Approximate values: calculated results with some random noise added.

At the approximate DFT-r2SCAN level, the interfacial segregation energy relative to bulk Al0.5Ga0.5As for Bi replacing As at the interface between Al0.5Ga0.5As and the GaAs(001) substrate (1.56 x 10^14 cm^-2) is about -0.18 eV.
Within approximate DFT-HSE06, the interfacial segregation energy relative to bulk In0.5Al0.5As for manganese incorporated on aluminum, gallium or indium sites at the interface between In0.5Al0.5As and the In0.5Ga0.5As(001) substrate (1.44 x 10^14 cm^-2) comes to -0.03 eV.
With exchange and correlation described by approximate DFT-HSE06, the interfacial segregation energy (Ge bulk reference) for Cu_i at the Ge/Si(110) heterointerface (1.59 x 10^14 cm^-2) (remark: another sort of site lies lower) is -0.30 eV.
Our approximate DFT-r2SCAN estimate of the interfacial segregation energy relative to bulk InP for the Cd-on-Ga or Cd-on-In substitutional defect at the interface of In0.5Ga0.5As on (001) InP (1.43 x 10^14 cm^-2) is -0.20 eV.
For Bi in place of As at the interface of Al0.25Ga0.75As on GaAs(001) (1.56×10¹⁴ per cm²), the approximate DFT-HSE06 interfacial segregation energy relative to bulk GaAs is about 0.02 eV.
Entry for Bi replacing As at the interface between Al0.5Ga0.5As and the GaAs(001) substrate (1.56 x 10^14 cm^-2): approximate DFT-HSE06 interfacial segregation energy relative to bulk GaAs = 0.0 eV.
The value we adopt for the approximate DFT-HSE06 interfacial segregation energy (Si bulk reference) of Al_Ge or Al_Si at the Si0.5Ge0.5/Si(110) interface (1.19 x 10^14 cm^-2) (remark: the alloy is an ordered stand-in) is -0.3 eV.
Evaluating the interfacial segregation energy relative to bulk AlN for AlN on GaN(0001) with Cu incorporated interstitially at the interface (2.85 x 10^14 cm^-2) with approximate DFT-HSE06 gives -0.51 eV.
Note that the approximate DFT-r2SCAN interfacial segregation energy (Si bulk reference) for B_Ge or B_Si at the Si0.5Ge0.5/Si(110) interface (1.19 x 10^14 cm^-2) (remark: the alloy is an ordered stand-in) is about -0.20 eV.
Q: What is the approximate DFT-r2SCAN interfacial segregation energy (Si bulk reference) for F_i at the Ge/Si(111) heterointerface (1.95 x 10^14 cm^-2) (remark: another sort of site lies lower)? A: about 0.07 eV.
For a system consisting of the Zn-on-Al or Zn-on-Ga substitutional defect at the interface of Al0.5Ga0.5As on (001) GaAs (0.78 x 10^14 cm^-2), the approximate DFT-r2SCAN interfacial segregation energy relative to bulk Al0.5Ga0.5As is about -0.11 eV.
The interfacial segregation energy relative to bulk Si0.5Ge0.5 for In_Ge or In_Si at the Si0.5Ge0.5/Si(001) interface (0.84 x 10^14 cm^-2) (remark: the alloy is an ordered stand-in), according to approximate DFT-r2SCAN, is -0.01 eV.
In the case of Pb substituting for Ge or Si at the interface of Ge grown on Si0.25Ge0.75(001) (1.59 x 10^14 cm^-2) (remark: the alloy is an ordered stand-in), the interfacial segregation energy (Ge bulk reference) from approximate DFT-r2SCAN is about 0.01 eV.
The predicted interfacial segregation energy (Ge bulk reference) for Cl as an interstitial at the interface of Ge on Si(110) (1.59×10¹⁴ per cm²) (remark: another sort of site lies lower), using approximate DFT-r2SCAN, is -0.01 eV.
Checked the approximate DFT-HSE06 interfacial segregation energy relative to bulk Al0.5Ga0.5As for S replacing As at the interface between Al0.5Ga0.5As and the GaAs(001) substrate (1.56 x 10^14 cm^-2) and got about 0.07 eV.
As for the Ge-on-Ga or Ge-on-In substitutional defect at the interface of In0.5Ga0.5P on (001) GaAs (1.56 x 10^14 cm^-2), the interfacial segregation energy relative to bulk In0.5Ga0.5P with approximate DFT-r2SCAN comes out at about -0.17 eV.
Note that the approximate DFT-r2SCAN interfacial segregation energy relative to bulk GaN for the Zn-on-Al or Zn-on-Ga substitutional defect at the interface of AlN on (0001) GaN (2.85 x 10^14 cm^-2) is -0.1 eV.
